SrGeO3/Ba0.5Sr0.5TiO3 grown on PbHfO3(001) by an ML model of a dielectric-dependent hybrid + SOC (remark: this method failed a lab check) => electron barrier from the first layer into the second 1.17 eV